Surrogate-model predictions

compound, symmetry, case, theory, remark, result
wurtzite GaN, P63mc, Nb on Ga's site next to a vacancy of N, surrogate HSE06, shallow levels aren't counted, double donor level (+/2+) above E_v 1.63 eV
monoclinic ZrO2, -, complex formed by an yttrium-on-zirconium substitution and manganese in an interstitial position, ML-predicted HSE06, shallow levels aren't counted, acceptor level (−/0) above E_v 3.7 eV
m-HfO2, -, complex formed by an aluminum-on-hafnium substitution and a strontium-on-hafnium substitution, estimated HSE06, shallow levels aren't counted, acceptor level (−/0) above E_v 0.8 eV
HfZrO4, "Pc, No. 7", "complex formed by a strontium-on-hafnium substitution and an oxygen self-interstitial, an ordered alloy", estimated HSE06, shallow levels aren't counted, transition level (4−/2−) above E_v 2.53 eV
theta-Al2O3, -, complex formed by sodium in an interstitial position and an oxygen self-interstitial, surrogate HSE06, shallow levels aren't counted, double donor level (+/2+) above E_v 0.32 eV